Input parameters for AgCSb: ML-estimated refraction index = 2.84